Machine-learning estimates:

compound & theory & interface energy [J/m²] \\
\hline
Lu3Si5 on H-terminated diamond(111) & ML-DFT (r2SCAN) & 0.23 \\
film of PdCoO$_2$ on Si(001), with Hf segregation & ML-DFT (r2SCAN) & -4.21 \\
film of CuAl on Si(001), with Y segregation & ML-DFT (r2SCAN) & 0.82 \\
film of LaZn on ZnO(10$\bar{1}$0) & ML-DFT (r2SCAN) & -3.13 \\
film of ScNiSi on CdSe(000$\bar{1}$) & ML-DFT (r2SCAN) & -0.43 \\
film of ScPd$_2$Ga on GaSb(001) & ML-DFT (r2SCAN) & 0.51 \\
film of YNi on Si(111), with Ir segregation & ML-DFT (r2SCAN) & -1.17 \\
SrVO3 on ZnO(000-1) & ML-DFT (r2SCAN) & 0.34 \\
film of Rh$_2$Si on AlGaN$_2$(000$\bar{1}$) & ML-DFT (r2SCAN) & 2.15 \\
film of WB$_2$ on c-BN(001) & ML-DFT (r2SCAN) & 4.51 \\
NiP on AlAs(001) & ML-DFT (r2SCAN) & 1.21 \\
film of WNi$_4$ on BeTe(110) & ML-DFT (r2SCAN) & 1.31 \\
film of ZrPd$_3$ on GaN(0001) & ML-DFT (r2SCAN) & 1.54 \\
film of Pd on 6H-SiC(000$\bar{1}$) & ML-DFT (r2SCAN) & -0.65 \\
film of YGe on ZnO(000$\bar{1}$) & ML-DFT (r2SCAN) & -4.88 \\
film of RhGe on Si(111) & ML-DFT (r2SCAN) & 0.10 \\
film of Hf$_2$Si on CdTe(001) & ML-DFT (r2SCAN) & 0.66 \\
film of CoSi on ZnTe(110) & ML-DFT (r2SCAN) & 1.91 \\
film of CuZn on 3C-SiC(110) & ML-DFT (r2SCAN) & 2.33 \\
film of Nb$_3$Au$_2$ on Ge(001) & ML-DFT (r2SCAN) & 0.55 \\
film of FeCo$_2$Si on Si(110), with Li segregation & ML-DFT (r2SCAN) & 1.64 \\
film of ReSi on Ga$_2$AsSb(001) & ML-DFT (r2SCAN) & 1.49 \\
film of NbGe$_2$ on SiGe(110) & ML-DFT (r2SCAN) & 1.16 \\
Ta3Sb on GaN(10-10) & ML-DFT (r2SCAN) & 1.14 \\
film of Mo on InGaP$_2$(001) & ML-DFT (r2SCAN) & 0.72 \\
Ru2Si on CdTe(001) & ML-DFT (r2SCAN) & 1.30 \\
film of YSb on diamond(001) & ML-DFT (r2SCAN) & 4.45 \\
film of IrGa on GaP(001) & ML-DFT (r2SCAN) & 0.77 \\
film of TaSn$_2$ on Ge(001) & ML-DFT (r2SCAN) & 0.87 \\
film of Hf$_2$Pd on Si(111), with Be segregation & ML-DFT (r2SCAN) & 0.22 \\
film of LaSi$_2$ on SiGe(001) & ML-DFT (r2SCAN) & 0.65 \\
film of VN on InAlP$_2$(110) & ML-DFT (r2SCAN) & 0.90 \\